formula & symmetry & system & theory & remark & result \\
\hline
LiAlGe(110) (F4̄3m) with a Si₂N₂O(110) (Cmc2₁) overlayer & - & - & ML-r²SCAN+rVV10 with HSE06 band edges & - & valence-band offset (Si₂N₂O minus LiAlGe) -3.33 eV \\
Li₄Ni₃SnO₈ & P2₁/c, monoclinic & - & ML-r²SCAN+U & - & bulk modulus K 128 GPa \\
amorphous Sb67Y33 oxynitride with 18% N & - & - & ML-r2SCAN & a learned potential made the glass & estimated electronic band gap taking tail states into account 2.45 eV \\
GaSb/AlAs₀.₂₅Sb₀.₇₅ heterojunction on In₀.₇₅Al₀.₂₅As(001) & - & - & ML-HSE06 + spin-orbit coupling & this method failed a lab check & valence-band offset (GaSb minus AlAs₀.₂₅Sb₀.₇₅) 0.65 eV \\
amorphous SiO2/HfO2 with an oxide layer of 75% Po and 25% Gd & - & - & ML-r2SCAN & a learned potential made the glass; this method failed a lab check; the HfO2 is largely crystalline & threshold voltage shift -0.795 V \\
amorphous Cu64Hf36 oxide & - & - & ML-r²SCAN+rVV10 & a learned potential made the glass & Young's modulus E 103 GPa \\
Na₅SrTaP₄ & Cc, monoclinic & - & ML-HSE06 & - & estimated electronic band gap 2.11 eV \\
Be₃AsN & Pm3̄m, cubic & - & ML-r2SCAN & - & hole eff. mass 0.307 m_e \\
MgTe/CdSe₀.₃₇₅Te₀.₆₂₅ heterojunction on InSb(110) & - & - & ML-HSE06 + spin-orbit coupling & this method failed a lab check & valence-band offset (MgTe minus CdSe₀.₃₇₅Te₀.₆₂₅) -0.52 eV \\
Li₂Se(110) (Fm3̄m) with a Cu₂O(111) (Pn3̄m) overlayer & - & - & ML-r²SCAN+rVV10 with HSE06 band edges & - & valence-band offset (Cu₂O minus Li₂Se) 0.86 eV \\
CaAgGa₂ & Pnma, orthorhombic & - & ML-r2SCAN & - & enthalpy of formation -0.43 eV/atom \\
Pd(AsF₆)₂ & P1̄, triclinic & - & ML-r²SCAN+rVV10 & - & bulk modulus K 24.8 GPa \\
Hf5N2 & P4/nmm & (110) surface & ML-r²SCAN+rVV10 & - & electron work function 3.72 eV \\
non-crystalline silicon lanthanum oxynitride (La/(Si+La) = 0.08, N/(N+O) = 0.24) & - & - & ML-r2SCAN & a learned potential made the glass & per-atom formation energy -2.45 eV/atom \\
NaZn₂O₂ & I4/mmm, tetragonal & pair of Na_O and O_Na antisite defects, charge: 0 & ML-r2SCAN & - & close anti-site pair energy 4.47 eV \\
Fe₂OsAl₃ & Ama2, orthorhombic & (101) slab & ML-r2SCAN & - & surface energy γ 2.12 J/m^2 \\
CdCaO₂ & I4₁/amd, tetragonal & - & ML-r2SCAN & - & modulus of elasticity in shear 65 GPa \\
F-43m ZnS(100) on R-3c InF3(01-12) & - & - & ML-r²SCAN+rVV10 with HSE06 band edges & - & valence-band offset (ZnS minus InF₃) 4.15 eV \\
P63/mcm Ti5Si3(10-10) on P4/nmm LaCuOSe(102) & - & - & ML-r²SCAN+rVV10 with HSE06 band edges & this method failed a lab check & n-type Schottky barrier height 0.93 eV \\
NaMnMoO₄F & C2/c, monoclinic & - & ML-r²SCAN+U+rVV10 & - & estimated electronic band gap 2.77 eV \\
ZrSe₃(001) (P2₁/m)/BaSnO₃(100) (Pm3̄m) & - & - & ML-r²SCAN+rVV10 & this method failed a lab check & work of interfacial separation 0.46 J/m^2 \\
Ni₃Sn₄(100) (C2/m)/BaSi₂O₅(100) (Pnma) interface & - & - & ML-r²SCAN+rVV10 with HSE06 band edges & this method failed a lab check & n-type Schottky barrier height 2.40 eV \\
GdFeSbMoPb₂O₁₀ & I4̄2m, tetragonal & - & ML-r²SCAN+U and HSE06 & - & electronic part of the relative permittivity (εel) 5.08 \\
K₀.₅Na₀.₅NbO₃/AgNbO₃ heterojunction on SrTiO₃(001) & - & - & an ML model of a dielectric-dependent hybrid + spin-orbit coupling & this method failed a lab check & conduction-band offset (AgNbO₃ minus K₀.₅Na₀.₅NbO₃) -0.07 eV \\
W(110)/ZnAl₂O₄(001) stack & - & - & ML-r²SCAN+rVV10 & this method failed a lab check & work of separation (WoS) 1.24 J/m^2 \\
FrCu2In9 & P6/mmm & - & ML-r2SCAN & - & bulk modulus K 41.8 GPa \\
Ba₂InTaO₆ & P2₁/c, monoclinic & at 300 K & ML-r2SCAN & - & lattice thermal conductivity κ_pure of isotopically pure material 3.3 W/(m·K) \\
ZrNi₃P & I4/mmm, tetragonal & - & ML-r²SCAN+rVV10 & - & modulus of elasticity in shear 91 GPa \\
NiSbTe & P3m1 & - & ML-PBEsol & - & bulk modulus K 62 GPa \\
MgPd(100) (Pm3̄m)/InGaP₂(100) (P4̄m2) [zincblende (110)] & - & - & ML-r²SCAN+rVV10 & this method failed a lab check & work of interfacial separation 2.22 J/m^2 \\
Na₂S & Fm3̄m, cubic & point defect La(Na) & ML-r²SCAN with HSE06 band edges & further charges may be stable & trap level Et − Ev (+/0) 3.39 eV \\
LiIr(SO₄)₂ & C2/m, monoclinic & (100) slab, from the bulk band edges & ML-r2SCAN & - & ionization potential 7.10 eV \\